Surrogate-model predictions for known or invented materials.

Calculations on the Y5Ge3/ZnS(001) metal-semiconductor junction with ML-DFT (r2SCAN) yield an interfacial energy per unit area (γ_int) of -1.40 J/m^2.
With ML-DFT (r2SCAN), we obtain for the YRh5/AlGaN2(0001) metal-semiconductor junction an interfacial energy per unit area (γ_int) of 0.44 J/m^2.
With ML-DFT (r2SCAN), we obtain for the LuSi/CdZnTe2(001) metal-semiconductor junction an interfacial energy per unit area (γ_int) of 0.02 J/m^2.
With ML-DFT (r2SCAN), we obtain for the PtSn4/Ge(001) metal-semiconductor junction an interfacial energy per unit area (γ_int) of 0.64 J/m^2.
With ML-DFT (r2SCAN), we obtain for the In/α-Ga2O3(0001) metal-semiconductor junction an interfacial energy per unit area (γ_int) of 0.75 J/m^2.
With ML-DFT (r2SCAN), we obtain for the VRh3/Ga2AsSb(001) metal-semiconductor junction an interfacial energy per unit area (γ_int) of 0.36 J/m^2.
With ML-DFT (r2SCAN), we obtain for Pd on Si(110) an interfacial energy per unit area (γ_int) of -4.22 J/m^2.
Calculations on the TaNi3/O-terminated diamond(001) metal-semiconductor junction with ML-DFT (r2SCAN) yield an interfacial energy per unit area (γ_int) of -1.92 J/m^2.
Calculations on Cu3Se2 on Si(001), with segregated Be with ML-DFT (r2SCAN) yield an interfacial energy per unit area (γ_int) of 0.43 J/m^2.
With ML-DFT (r2SCAN), we obtain for the FeB4/6H-SiC(000-1) metal-semiconductor junction an interfacial energy per unit area (γ_int) of 1.92 J/m^2.
With ML-DFT (r2SCAN), we obtain for the VB2/SiGe(110) metal-semiconductor junction an interfacial energy per unit area (γ_int) of 1.52 J/m^2.
Calculations on YNi on GaN(0001) with ML-DFT (r2SCAN) yield an interfacial energy per unit area (γ_int) of 0.15 J/m^2.
Calculations on the MoNi4/InAlAs2(001) metal-semiconductor junction with ML-DFT (r2SCAN) yield an interfacial energy per unit area (γ_int) of 0.74 J/m^2.
With ML-DFT (r2SCAN), we obtain for Ag3Sn on Si(001) an interfacial energy per unit area (γ_int) of 0.85 J/m^2.
With ML-DFT (r2SCAN), we obtain for Ru2P on BP(001) an interfacial energy per unit area (γ_int) of 1.12 J/m^2.
With ML-DFT (r2SCAN), we obtain for the Sc5Sn3/diamond(110) metal-semiconductor junction an interfacial energy per unit area (γ_int) of 3.34 J/m^2.
With ML-DFT (r2SCAN), we obtain for LaSi on AlGaN2(000-1) an interfacial energy per unit area (γ_int) of 0.54 J/m^2.
With ML-DFT (r2SCAN), we obtain for the NbS/N-terminated diamond(111) metal-semiconductor junction an interfacial energy per unit area (γ_int) of 3.88 J/m^2.
With ML-DFT (r2SCAN), we obtain for the ScNi2Ga/ZnSe(110) metal-semiconductor junction an interfacial energy per unit area (γ_int) of -0.36 J/m^2.
Calculations on the CoSi/α-Ga2O3(11-20) metal-semiconductor junction with ML-DFT (r2SCAN) yield an interfacial energy per unit area (γ_int) of 0.27 J/m^2.
With ML-DFT (r2SCAN), we obtain for GdB6 on CdS(10-10) an interfacial energy per unit area (γ_int) of 0.07 J/m^2.
Calculations on the Ca5Au3/Ga2AsP(110) metal-semiconductor junction with ML-DFT (r2SCAN) yield an interfacial energy per unit area (γ_int) of -0.60 J/m^2.
With ML-DFT (r2SCAN), we obtain for the Sc3RuC4/Ga2AsSb(001) metal-semiconductor junction an interfacial energy per unit area (γ_int) of -0.19 J/m^2.
With ML-DFT (r2SCAN), we obtain for the Zr6FeAl2/4H-SiC(000-1) metal-semiconductor junction an interfacial energy per unit area (γ_int) of 1.13 J/m^2.